Values estimated by a neural network for real and hypothetical materials (not calculations)

When amorphous Sb24As16Se60 is calculated with an ML model of a learned potential, the ρ is 4.84 g cm⁻³.
We ran ML-HSE06 + SOC on the In0.5Al0.1875Ga0.3125As–In0.125Ga0.875As0.125Sb0.875 heterointerface on In0.9375Al0.0625P(110) (remark: this method failed a lab check) and found that its barrier height for holes going from In0.5Al0.1875Ga0.3125As to In0.125Ga0.875As0.125Sb0.875 is -0.98 eV.
When YTh3Zn12Ga4Rh12 (Cmc2_1, #36) is calculated with ML-r2SCAN meta-GGA, the bulk elastic modulus is 144 GPa.
When BaPtRhGe2 (I-4m2) is calculated with ML-r2SCAN meta-GGA, the predicted electronic band gap is 0.00 eV.
We ran ML-r2SCAN+rVV10 with HSE06 band edges on P63/mmc VP(10-10) on R-3m Ba2PCl(10-14) (remark: this method failed a lab check) and found that its electron Schottky barrier is 0.77 eV.
We ran ML-HSE06 hybrid DFT on Li3Ca7HoMn7Sb23 (P3, #143) (remark: 4f levels left out) and found that its predicted electronic band gap is 0.06 eV.
We ran ML-HSE06 hybrid DFT on N on O's site in Ba(ClO3)2·H2O (C2/c) (remark: further charges may be stable) and found that its E(-/0) - E_VBM is 2.93 eV.
We ran ML-r2SCAN+rVV10 on Y3ScAs2S3 (I4/mmm) and found that its formation enthalpy is -2.10 eV atom⁻¹.